At the ML-DFT-r2SCAN level, Li4SrH6 [Cmcm] shows an electron mass (along c) of 0.73 m_e.